1. cubic Ca₄Sb₂S (Fd-3m, no. 227): ML-HSE06 predicted smallest valence-to-conduction band separation at the same k-point 1.82 eV
2. triclinic Si₁₆H₁₀Br₂F₄N₆O₂ (P-1, no. 2): ML-HSE06 predicted smallest valence-to-conduction band separation at the same k-point 3.14 eV
3. triclinic H₄C₂SeBr₆F₄ (P1, no. 1): ML-r2SCAN+rVV10 predicted smallest valence-to-conduction band separation at the same k-point 2.68 eV
4. triclinic Cu₃Tl₂Mg₃CsCl₁₈ (P-1, no. 2): ML-HSE06 predicted smallest valence-to-conduction band separation at the same k-point 1.50 eV
5. monoclinic In₂Co₃V₂O₁₀H₂ (C2/m, no. 12): ML-r2SCAN+U predicted smallest valence-to-conduction band separation at the same k-point 2.12 eV
6. Zn4AsSe2I (I-42m): ML-HSE06 predicted smallest valence-to-conduction band separation at the same k-point 2.19 eV
7. orthorhombic VAl₂O₅ (Cmcm, no. 63): ML-r2SCAN+U predicted smallest valence-to-conduction band separation at the same k-point 1.16 eV
8. tetragonal C₁₃H₂₂In₂N₂Mg (I-4, no. 82): ML-r2SCAN+rVV10 predicted smallest valence-to-conduction band separation at the same k-point 3.79 eV